Approximate values from a learned model for possibly hypothetical materials (not calculations):

## RbLiSi$_{10}$O$_{21}$ (P2/c)
ML-r2SCAN+rVV10 results
energy of formation: -2.98 eV per atom

## SbGa4Pt5 (P4/mmm)
ML-r2SCAN results
energy of formation: -0.52 eV per atom